These calculated values have been blurred a little, so none is exact.

[approximate r²SCAN+rVV10 with HSE06 band edges] The band offset CBM(HfS2) − CBM(MoS2) for HfS2 on MoS2 is -0.77 eV.
Approximate r²SCAN+rVV10 with HSE06 band edges band offset CBM(ZrSSe) − CBM(MoTe2) for ZrSSe/molybdenum ditelluride bilayer (remark: unreliable, as it has next to no gap): about -1.1 eV.
In the case of bismuth oxychloride/tungsten disulfide bilayer, the band offset CBM(BiOCl) − CBM(WS2) from approximate r²SCAN+rVV10 with HSE06 band edges is about -0.48 eV.
As for SiH/zirconium trisulfide bilayer, the band offset CBM(SiH) − CBM(ZrS3) with approximate r²SCAN+rVV10 with HSE06 band edges comes out at 1.75 eV.
The short answer is that the approximate r²SCAN+rVV10 with HSE06 band edges band offset CBM(BN) − CBM(LaOI) for boron nitride/lanthanum oxyiodide bilayer is 1.3 eV.
For In2Se3-tet/PbBi2Te4 bilayer, the band offset CBM(In2Se3-tet) − CBM(PbBi2Te4) expected from approximate r²SCAN+rVV10 with HSE06 band edges is about 1.29 eV.
The band offset CBM(PtSTe) − CBM(MoSe2) obtained with approximate r²SCAN+rVV10 with HSE06 band edges for PtSTe/molybdenum diselenide bilayer is about 0.29 eV.
The approximate r²SCAN+rVV10 with HSE06 band edges data give the band offset CBM(Mo0.25W0.75Te2) − CBM(PtSe2) for Mo0.25W0.75Te2/platinum diselenide bilayer as about 0.65 eV.
